Estimates for ideal, clean interfaces

With ML-estimated r²SCAN+rVV10, we obtain for F-43m GaSb(110) on Fd-3m ZnRh2O4(110) a work of separation W_sep of 2.12 J m⁻².

With ML-estimated r²SCAN+rVV10, we obtain for I41/amd WB(001) on P42/mnm RuIn3(001) (remark: this method failed a lab check: work of separation) a work of separation W_sep of 2.12 J m⁻².

With ML-estimated r²SCAN+rVV10, we obtain for I41/amd Sn(100) on Pm-3m TlCl(110) (remark: this method failed a lab check: work of separation) a work of separation W_sep of 0.41 J m⁻².

Calculations on the MoGe2(001) (Pnma)/NaYS2(0001) (R-3m) interface with ML-estimated r²SCAN+rVV10 (remark: this method failed a lab check: work of separation) yield a work of separation W_sep of 0.49 J m⁻².

Calculations on P6/mmm YCu5(10-10) on Pm-3m TbMg(110) with ML-estimated r²SCAN+rVV10 yield a work of separation W_sep of 2.39 J m⁻².

With ML-estimated r²SCAN+rVV10, we obtain for the NdCd(100) (Pm-3m)/AgBr(100) (Fm-3m) interface (remark: this method failed a lab check: work of separation) a work of separation W_sep of 2 J m⁻².

Calculations on the Ag2O3(110) (Fdd2)/HfSe3(001) (P21/m) interface with ML-estimated r²SCAN+rVV10 yield a work of separation W_sep of 0.92 J m⁻².

With ML-estimated r²SCAN+rVV10, we obtain for the MoGe2(001) (Pnma)/YSi2(11-20) (P6/mmm) interface a work of separation W_sep of 2.5 J m⁻².

Calculations on the ThN(100) (Fm-3m)/SrHfO3(010) (Pnma) interface with ML-estimated r²SCAN+rVV10 (remark: this method failed a lab check: work of separation) yield a work of separation W_sep of 1.62 J m⁻².

Calculations on the Yb(111) (Fm-3m)/Ga(001) (Cmce) interface with ML-estimated r²SCAN+rVV10 yield a work of separation W_sep of 2.02 J m⁻².

Calculations on Au(111) on a Ti-terminated Ti2SnC(0001) substrate with ML-estimated r²SCAN+rVV10 (remark: this method has passed no lab check, and failed one on pairs that react) yield a work of separation W_sep of 3.89 J m⁻².

Calculations on the Hf2Te(001) (C2/m)/LaRhO3(100) (Pnma) interface with ML-estimated r²SCAN+rVV10 (remark: this method failed a lab check: work of separation) yield a work of separation W_sep of 2.17 J m⁻².